Estimates for ideal, clean interfaces

the Cmcm CaTi₂O₄ (010)/R-3c Ni₃C (01-12) interface was studied in surrogate r²SCAN+rVV10, where its separation work equals 2.6 J m-2.
Within surrogate r²SCAN+rVV10, the Fm-3m Ir (100)/Fm-3m Al (110) interface is found to have a separation work of 6.19 J m-2.
the P4₂/mnm SnO₂ (100)/Fm-3m RbCl (100) interface was studied in surrogate r²SCAN+rVV10, where its separation work equals 0.42 J m-2.
Within surrogate r²SCAN+rVV10, Pm-3m VRh3(100) on R-3m KLaS2(10-14) (remark: this method failed a lab check: work of separation) is found to have a separation work of 1.61 J m-2.
the Pnma Co₂Si (101)/Pm-3m SrMg (110) interface was studied in surrogate r²SCAN+rVV10, where its separation work equals 2.58 J m-2.
the P6₃/mcm Ti₅Si₃ (0001)/Fm-3m SrF₂ (111) interface was studied in surrogate r²SCAN+rVV10 (remark: this method failed a lab check: work of separation), where its separation work equals 1.34 J m-2.
Within surrogate r²SCAN+rVV10, the Fm-3m Au (100)/Fm-3m ScSb (100) interface is found to have a separation work of 1.9 J m-2.
Within surrogate r²SCAN+rVV10, the Fd-3m Ge (100)/I4₁/a SrWO₄ (001) interface is found to have a separation work of 0.61 J m-2.